Sr₃Al₂N₄ (Pnna) by ML-r²SCAN → electronic permittivity 5.12
bilayer ISe2 by ML-r2SCAN+rVV10 (remark: this method failed a lab check) → work of separation 0.267 J/m²
FeTi₆MoO₁₆ (P2) by ML-HSE06, on the structure from r2SCAN+U → electronic permittivity 5.97
MgB₉SbO₁₆ (I4̄2m) by ML-r2SCANh (remark: without LO-TO splitting) → highest zone-center phonon frequency 1419 cm-1